ML estimates for known or invented materials.

We ran ML-r2SCAN shifted to the HSE06 gap on La6OsW3S2O18 in Cm and found that its refractive index at 589 nm (along c) is 2.42.

We ran ML-r2SCAN shifted to the HSE06 gap on HgSb2 in P21/c and found that its refractive index at 589 nm (along c) is 4.64.

We ran ML-r2SCAN shifted to the HSE06 gap on CsRb3MgBeH8 in Cm and found that its refractive index at 589 nm (along c) is 1.70.

When MgInO6 in Imm2 is calculated with ML-r2SCAN shifted to the HSE06 gap, the refractive index at 589 nm (along c) is 1.70.

When SrCuO2 in Cmmm is calculated with ML-r2SCAN shifted to the HSE06 gap, the refractive index at 589 nm (along c) is 2.10.

We ran ML-r2SCAN+rVV10 shifted to the HSE06 gap on ordered Zr0.5Ti0.5S2 in P2/m and found that its refractive index at 589 nm (along c) is 3.58.

We ran ML-r2SCAN shifted to the HSE06 gap on Li3IrF7 in P1 and found that its refractive index at 589 nm (along c) is 1.63.

We ran ML-r2SCAN+rVV10 shifted to the HSE06 gap on Sr2Ca12Si3Se20 in P21/m and found that its refractive index at 589 nm (along c) is 2.44.